formula	symmetry	system	functional	solution enthalpy referenced to the pure solute element [eV]
bcc Ti	-	dilute limit of Zr doping	ML-DFT-r2SCAN	0.40
Au	Fm3̄m, No. 225	dilute limit of Zn doping	ML-DFT-r2SCAN	-0.53
Mn	I4̄3m, No. 217	dilute limit of Te doping	ML-DFT-r2SCAN	0.14
P	Cmce	dilute B solute on P's site	ML-r²SCAN+rVV10	0.88
face-centered cubic Rh	-	dilute limit of Mn doping	ML-DFT-r2SCAN	-0.84
Cu	Fm3̄m, No. 225	dilute limit of Sn doping	ML-DFT-r2SCAN	0.53